Calculated results with some random noise added

approximate HSE06 gives the +1 state of diffusing Ag interstitials in HfO2 (Pca21) (polar orthorhombic) a hopping barrier for long-range diffusion (along [0 0 1]) of 1.05 eV. approximate HSE06 gives a complex of a vacant O site and a H_i interstitial in monoclinic ZrO2 (remark: the atom fills the vacancy) a binding energy with pair and constituents neutral of 2.48 eV. approximate HSE06 gives Zr on B moving with a neighbouring V_B with charge -2 in BAs (zinc-blende) a long-range migration barrier (in all three dimensions) of 3.21 eV. approximate HSE06 gives a complex of zirconium on the lanthanum site and an extra, interstitial hydrogen atom in hexagonal La2O3 a binding energy for Zr_La(-1) + H_i(-1) → Zr_La–H_i(-2) of 0.25 eV. approximate HSE06 predicts that migration of interstitial Ag in BN (F-43m) (zinc-blende, charge +1) has a migration barrier (in all three dimensions) of 1.86 eV. approximate HSE06 predicts that the Zn_Ga-H_i pair in crystalline InGaZnO4, with Ga and Zn ordered in rows has a binding energy with the Fermi level at mid-gap of 0.92 eV. approximate HSE06 gives N in place of one O atom next to a Cu_i interstitial in α-Al2O3 a E_C − ε(+3/+2) of 7.25 eV. approximate HSE06 predicts that the P-on-Si substitution directly beside substitutional C on the Si site in diamond cubic Si has an energy of the 0/-1 transition above the valence band top of 0.9 eV. approximate HSE06 gives a complex of La on the Sr site and a Ti vacancy in tetragonal SrTiO3 (remark: sensitive to the host's soft mode; the perfect host can distort, which the reference lacks; the host may rearrange around La_Sr–v_Ti(+1); La_Sr–v_Ti can rearrange into a lower defect) a transition level below conduction band (+1/-3) of 1.98 eV. approximate HSE06 gives the Cd_Ga-Ga_i pair in wurtzite GaN (P63mc) a Fermi-level-dependent binding energy at the conduction band's bottom of 0.63 eV. approximate HSE06 predicts that the Ga_Hf-Sr_Hf complex in Hf0.5Zr0.5O2 in hafnia's polar orthorhombic form, with Hf and Zr in alternate (001) planes (remark: the host may rearrange around Ga_Hf–Sr_Hf(0)) has an association energy for Ga_Hf(0) + Sr_Hf(0) → Ga_Hf–Sr_Hf(0) of 1.03 eV. approximate HSE06 gives Al on Si's site next to a vacancy of Si in 3C-SiC (remark: Al_Si–v_Si(-1) can rearrange into a lower defect; Al_Si–v_Si can rearrange into a lower defect; v_Si can rearrange into a lower defect) a defect-pair binding energy for Al_Si(-1) + v_Si(0) → Al_Si–v_Si(-1) of 0.03 eV. approximate HSE06 gives As on Ga's site next to Te on As's site in zinc-blende GaAs (F-43m) a binding energy of the neutral pair of 0.58 eV. approximate HSE06 predicts that substitutional silicon on the aluminum sublattice beside substitutional magnesium on the aluminum sublattice in rhombohedral LaAlO3 (R-3c) has a +1/0 thermodynamic level (from VBM) of 0.89 eV. approximate HSE06 predicts that diffusing Sn interstitials with charge 0 in Si3N4 (β-phase) has a migration barrier (along [0 0 1]) of 0.48 eV. approximate HSE06 predicts that aluminum in place of one silicon atom next to substitutional nitrogen on the oxygen sublattice in zircon, ZrSiO4 (remark: Al_Si–N_O(+4) has rearranged away from the named sites; N_O(+5) can rearrange into a lower defect; N_O(+5) may not be converged; the host may rearrange around N_O(+5)) has an energy gain upon Al_Si(-1) + N_O(+5) → Al_Si–N_O(+4) of 4 eV. approximate HSE06 gives vacancy-mediated selenium diffusion in MoS2 (P63/mmc) (bulk 2H, on S's site, paired with a vacancy of S, charge 0) (remark: At the highest saddle the closed shell isn't the lowest electronic state; If the spin changes on the way, to 2 unpaired electrons, the barrier in r2SCAN could be as low as 2.49 eV; If the spin changes on the way, to 2 unpaired electrons, the barrier in HSE06 could be as low as 2.41 eV) a migration barrier (within the (0 0 1) plane) of 2.73 eV. approximate HSE06 predicts that N on Te's site next to N on Te's site in ZnTe (F-43m) (remark: the host may rearrange around N_Te–N_Te(+2)) has a reaction energy gain for N_Te(-1) + N_Te(-1) + 4 h⁺ → N_Te–N_Te(+2) of 2.44 eV. approximate HSE06 predicts that a carbon atom occupying a germanium site paired with a C_Ge substitution in diamond-cubic Ge (Fd-3m) has a binding energy of the complex formed via C_Ge(0) + C_Ge(0) + 2 e⁻ → C_Ge–C_Ge(-2) of -0.96 eV. approximate HSE06 predicts that the O interstitial adjacent to Ge at a site normally held by Y in bixbyite Y2O3 (remark: Ge_Y–O_i(-1) is lower with its parts further apart) has a (+1/-1) level measured from the valence band maximum of 1.84 eV. approximate HSE06 predicts that the N-on-O substitution adjacent to a single Sc atom replacing Mg in rock-salt MgO has a binding energy, neutral complex from neutral partners of 4.93 eV. approximate HSE06 predicts that the Hf_Si-N_O complex in low quartz (SiO2) has a +1/0 level, VBM-referenced of 1.82 eV. approximate r2SCAN predicts that Na interstitial [+1] in ZnSe (F-43m) (zinc-blende) has a migration barrier (in all three dimensions) of 0.95 eV. approximate r2SCAN gives vacancy-mediated chromium diffusion in TiN (Fm-3m) (rock-salt, on Ti's site, paired with a vacancy of Ti) (remark: The lowest form has the vacancy as far from the guest as the definition allows, so they may repel, and be kept together only by the definition) an energy barrier for diffusion (excluding formation) (in all three dimensions) of 4 eV. approximate HSE06 predicts that B on Be's site next to interstitial H in alpha-BeO has a E(0/-2) − E_VBM of 7.57 eV. approximate r2SCAN predicts that Nb_Ni + V_Ni complex in fluorite-type NiSi2 (remark: The r2SCAN search in 96 sites also met a path whose top is at only about 2.6 eV) has a migration barrier (in all three dimensions) of 3.05 eV. approximate r2SCAN predicts that interstitial Cu diffusion in HfSiO4 (I41/amd) (zircon-type, charge +1) has an energy barrier for diffusion (excluding formation) (along [0 0 1]) of 0.01 eV. approximate HSE06 predicts that F at a site normally held by O paired with Ti substituting for Ga at nearest-neighbour distance in β-Ga2O3 (C2/m) has a complex binding energy, F_O(+1) + Ti_Ga(+1) → F_O–Ti_Ga(+2) of -0.88 eV. approximate r2SCAN gives interstitially diffusing In in the +3 charge state in TiO2 (P42/mnm) (rutile) (remark: In r2SCAN a form with the displaced host atom further from the guest, or the host further rearranged, lies up to 0.5 eV below the lowest compact form) a kinetic barrier to long-range diffusion (in all three dimensions) of 0.97 eV. approximate HSE06 gives interstitial He diffusion in Y3Al5O12 (Ia-3d) (garnet, charge 0) a migration energy (along [1 -1 1]) of 1.16 eV. approximate HSE06 predicts that S substituting for N next to a Si_Al substitution in wurtzite AlN (P63mc) has a complex binding energy with E_F at the valence band's top of -0.09 eV. approximate HSE06 gives a complex of C at a site normally held by Si and a vacant Si site at nearest-neighbour separation in zinc-blende SiGe (an ordered alloy) (remark: C_Si–v_Si(+2) can rearrange into a lower defect; C_Si–v_Si can rearrange into a lower defect; at or just beyond a band edge in HSE06) a +2/+1 charge-state transition energy above the VBM of -0.24 eV.